ML estimates (not calculations)

Within ML-r2SCAN+D4, the Li2Nb4N3Au5F(001) surface in Cm, monoclinic is found to have a surface energy of 0.62 J/m2.

the a-SiO2/a-HfO2 interface with Nd–Mg oxide interlayer (cation ratio 75:25) was studied in ML-r2SCAN (remark: a learned potential made the glass; this method failed a lab check; the HfO2 is largely crystalline), where its threshold shift equals -0.543 V.

Within ML-PBEsol, Co7Ge3 in R-3m is found to have a shear modulus of 86 GPa.

amorphous Fe95La5 oxide was studied in ML-r2SCAN+rVV10 (remark: a learned potential made the glass), where its formation energy equals -2.11 eV/atom.

Within ML-r2SCAN, AlMgNaH6 in P321, trigonal is found to have a mean lattice thermal conductivity with one isotope of each element at 300 K by the Boltzmann equation in r2SCAN of 7.5 W/(m K).

Ca4Pd2AgAu in R-3m was studied in ML-r2SCAN, where its plasma frequency equals 5.45 eV.

Within ML-r2SCAN, the InCaAgTe3(001) surface in I4/mcm, tetragonal is found to have a surface energy of 0.25 J/m2.

VBiBaO4 in I4mm, tetragonal was studied in ML-r2SCAN+U and HSE06, where its electronic permittivity equals 5.39.

monolayer phosphorene on Y(10-10) was studied in ML-r2SCAN+rVV10, where its unrelaxed work of separation equals 4.51 J/m².

Cs3HS2O8 in C2/m, monoclinic was studied in ML-GW (G₀W₀@r2SCAN), where its predicted band gap equals 9.09 eV.

Within ML-r2SCAN with HSE06 band edges, F on O's site in MgAl2O4 in Cmcm (in the growth that favours it most) (remark: further charges may be stable) is found to have a formation energy with Fermi level in mid gap of 0.01 eV.

VRuO4 in P2_1/c, monoclinic was studied in ML-HSE06, where its predicted band gap equals 0.89 eV.

Within ML-PBEsol, GaZnSr2 in Pmma, orthorhombic is found to have a phonon-limited resistivity at 300 K of 37.7 μΩ cm.

amorphous Ga–Te–Se (15 at.% Ga, 34 at.% Te and 51 at.% Se) was studied in ML-r2SCAN+D3 (remark: a learned potential made the glass), where its formation energy equals -0.17 eV/atom.

Within ML-HSE06, a H-site vacancy in RbSbH2Cl8 in P-1, triclinic (remark: further charges may be stable) is found to have a transition level above valence band (0/-1) of 2.29 eV.

Ru2HfGa in P4/mmm was studied in ML-r2SCAN, where its shear modulus equals 97 GPa.